{"compound": "Sr2GeIrO6", "space_group": "C2/m, monoclinic", "system": "300 K", "method": "ML-r2SCAN", "κL (isotopically pure) [W m-1 K-1]": 5}
{"compound": "CaGa2Al2O7", "space_group": "C2/c, monoclinic", "system": "temperature: 300", "method": "ML-r2SCAN", "isotopically pure average lattice thermal conductivity at 300 K (r2SCAN, BTE) [W m-1 K-1]": 6}
{"compound": "Cd4AlPTe4", "space_group": "F-43m, cubic", "method": "ML-r²SCAN+rVV10", "isotopically pure average lattice thermal conductivity at 300 K (r2SCAN, BTE) [W m-1 K-1]": 4}
{"compound": "CdAl2SnP4", "space_group": "I-42m, tetragonal", "system": "temperature: 300", "method": "ML-r2SCAN", "isotopically pure average lattice thermal conductivity at 300 K (r2SCAN, BTE) [W m-1 K-1]": 23}
{"compound": "Bi7WAs8S24", "space_group": "P1, triclinic", "method": "ML-r2SCAN", "isotopically pure average lattice thermal conductivity at 300 K (r2SCAN, BTE) [W m-1 K-1]": 0.7}
{"compound": "Li6SiS2O9", "space_group": "P2/c, monoclinic", "system": "300 K", "method": "ML-r2SCAN", "κL (isotopically pure) [W m-1 K-1]": 4}
{"compound": "La2MnBaS5", "space_group": "Cmc21, orthorhombic", "system": "300 K", "method": "ML-r2SCAN", "κL (isotopically pure) [W m-1 K-1]": 1.7}
{"compound": "RbNa2NbPtO6", "space_group": "C2/c, monoclinic", "system": "300 K", "method": "ML-r2SCAN", "κL (isotopically pure) [W m-1 K-1]": 4}
{"compound": "SrGa2SiSe6", "space_group": "P1, triclinic", "method": "ML-r2SCAN", "isotopically pure average lattice thermal conductivity at 300 K (r2SCAN, BTE) [W m-1 K-1]": 0.6}
{"compound": "Sr2InSbS5", "space_group": "Cmc21, orthorhombic", "system": "temperature: 300", "method": "ML-r²SCAN+rVV10", "isotopically pure average lattice thermal conductivity at 300 K (r2SCAN, BTE) [W m-1 K-1]": 1.2}
{"compound": "SrCdZnSb2", "space_group": "P3m1, trigonal", "method": "ML-r2SCAN", "isotopically pure average lattice thermal conductivity at 300 K (r2SCAN, BTE) [W m-1 K-1]": 1.7}
{"compound": "Sr17AlFeCO19", "space_group": "C2/m, monoclinic", "system": "300 K", "method": "ML-r2SCAN", "κL (isotopically pure) [W m-1 K-1]": 2.4}
{"compound": "SrMgGe", "space_group": "Pnma", "method": "ML-r2SCAN", "isotopically pure average lattice thermal conductivity at 300 K (r2SCAN, BTE) [W m-1 K-1]": 3.1}
{"compound": "CaYO(BO3)", "space_group": "Ccc2, orthorhombic", "system": "300 K", "method": "ML-r2SCAN", "κL (isotopically pure) [W m-1 K-1]": 4}
{"compound": "BaHgHf7O16", "space_group": "R3, rhombohedral", "method": "ML-r2SCAN", "isotopically pure average lattice thermal conductivity at 300 K (r2SCAN, BTE) [W m-1 K-1]": 3.1}
{"compound": "CdFe2S4", "space_group": "Fd-3m, cubic", "method": "ML-r2SCAN", "isotopically pure average lattice thermal conductivity at 300 K (r2SCAN, BTE) [W m-1 K-1]": 5}